Neural-network predictions for real and hypothetical materials

[ML-DFT-r2SCAN] Si₂Bi₃PdPt₈ (#12): estimated energy band gap = 0.00 eV